Estimates for ideal, clean interfaces

Within ML-estimated r2SCAN+rVV10, cubic Ni (111) on top of hexagonal YSi<sub>2</sub> (10-10) is found to have an ideal work of separation of 3.47 J m⁻².
Within ML-estimated r2SCAN+rVV10, rhombohedral KHoS<sub>2</sub> (10-14) on top of hexagonal Li<sub>3</sub>As (10-10) is found to have an ideal work of separation of 0.64 J m⁻².
tetragonal MnPt (110) on top of orthorhombic BiTi<sub>8</sub>O<sub>7</sub> (010) was studied in ML-estimated r2SCAN+rVV10, where its ideal work of separation equals 2.43 J m⁻².
P63/m Nb3Te4(10-10) on I4/mcm W5Si3(101) was studied in ML-estimated r2SCAN+rVV10, where its ideal work of separation equals 2.11 J m⁻².